Machine-learning estimates, not calculations

Task: estimate the ML-predicted r2SCAN+rVV10 result for R-3c TeO3(11-20) on P42/mnm MnO2(100).
Answer: ideal work of separation (W_sep) 2.64 J/m2

Task: estimate the ML-predicted r2SCAN+rVV10 result for Ta₅B₆(010)/TaTe₄(100).
Answer: ideal work of separation (W_sep) 2.32 J/m2